| crystal | functional | remark | electron barrier [eV] |
|---|---|---|---|
| a-Zr0.8Al0.2O1.38N0.35 deposited on 4H-SiC | ML-r2SCAN with hybrid band edges | a learned potential made the glass; this method failed a lab check | 0.00 |
| a-Sc0.8Sr0.2O1.4 deposited on 4H-SiC | ML-r2SCAN with hybrid band edges | a learned potential made the glass; this method failed a lab check | 0.46 |
| a-B0.6P0.4O1.16N0.5 deposited on GaN | ML-r2SCAN with hybrid band edges | a learned potential made the glass; this method failed a lab check | 4.31 |
| a-Hf0.7Tb0.3O1.13N0.48 deposited on GaN | ML-r2SCAN with hybrid band edges | a learned potential made the glass; this method failed a lab check; 4f levels left out | 1.16 |
| a-Sr2Dy2O5 deposited on 4H-SiC | ML-r2SCAN with hybrid band edges | a learned potential made the glass; this method failed a lab check; 4f levels left out | -0.45 |
| amorphous Ga0.8Nd0.2O1.5 on GaSb | ML-r2SCAN with hybrid band edges | a learned potential made the glass; this method failed a lab check; 4f levels left out | 0.62 |
| a-B0.5Dy0.5O1.09N0.27 deposited on 4H-SiC | ML-r2SCAN with hybrid band edges | a learned potential made the glass; this method failed a lab check; 4f levels left out | 1.08 |
| amorphous Ti0.7Y0.3O1.85 on InGaP2 | ML-r2SCAN with hybrid band edges | a learned potential made the glass; this method failed a lab check | 0.90 |